Machine-learning estimates, not calculations

{"compound": "zinc-blende SiGe", "system": "B in place of one Si atom next to Cu on the Ge site, an ordered alloy", "method": "ML-HSE06", "remark": "shallow levels aren't counted", "transition level below conduction band (-1/-2) [eV]": 0.54}
{"compound": "2H-WS2", "system": "O atom occupying a S site paired with a W interstitial", "method": "surrogate HSE06", "remark": "shallow levels aren't counted", "0/-1 transition level relative to the CBM (downward) [eV]": 0.23}
{"compound": "α-Al2O3", "system": "C on O's site next to Fe on Al's site", "method": "ML-HSE06", "remark": "shallow levels aren't counted", "+3/+2 transition level relative to the CBM (downward) [eV]": 5.95}
{"compound": "4H-SiC", "space_group": "P63mc", "system": "complex of S in place of one C atom and Se on the Si site", "method": "ML-HSE06", "remark": "shallow levels aren't counted", "+4/+2 level below the conduction band minimum [eV]": 2.77}
{"compound": "monoclinic HfO2", "space_group": "P21/c", "system": "C_Hf-Si_Hf complex", "method": "surrogate HSE06", "remark": "shallow levels aren't counted", "0/-2 level below the conduction band minimum [eV]": 1.49}
{"compound": "Hf0.5Zr0.5O2 in hafnia's polar orthorhombic form, with Hf and Zr in alternate (001) planes", "system": "one Cu atom in place of a host Zr atom and Ti occupying one Hf site on neighbouring sites", "method": "ML-predicted HSE06", "remark": "shallow levels aren't counted", "transition level below conduction band (-4/-5) [eV]": 0.02}
{"compound": "bixbyite In2O3", "system": "extra F atom between lattice sites adjacent to Cu at an interstitial site", "method": "estimated HSE06", "remark": "shallow levels aren't counted", "ε(+2/+1) measured down from the conduction band edge [eV]": 2.01}
{"compound": "beta-Si3N4", "system": "single Ga atom replacing Si next to the Be interstitial", "method": "estimated HSE06", "remark": "shallow levels aren't counted", "transition level below conduction band (+1/-1) [eV]": 1.7}
{"compound": "rhombohedral LaAlO3", "space_group": "R-3c", "system": "Ge replacing an Al atom next to Y substituting for La", "method": "surrogate HSE06", "remark": "shallow levels aren't counted", "charge transition level (+1/0) below the conduction band minimum [eV]": 0.36}